Estimates, from a fitted model

Key facts about KV(HO2)2
• ML-estimated volume per atom: 12.8 Å³/atom